Crystal; Symmetry; Method; Result
Ca1 Mg8 Zn4; #139; ML-r2SCAN meta-GGA; predicted band gap 0.0 eV
GaTeI7; Pc; ML-r²SCAN+rVV10; shear modulus 5 GPa
Br2 La2 S1; #166; ML-rev-vdW-DF2; formation energy -2.1 eV per atom
Fr2UPoSeO2; P63/mmc; ML-r²SCAN+rVV10; hole mass 1.3 m_e